Learned estimates of DFT results for possibly hypothetical materials (not simulated directly).

formula & space group & theory & surface energy γ [J m⁻²] \\
\hline
orthorhombic Sr3Zn2In(001) & Cmmm & ML-r2SCAN & 0.66 \\
trigonal Mn3Nb4Os3W2(0001) & P-3 & ML-PBEsol & 3.12 \\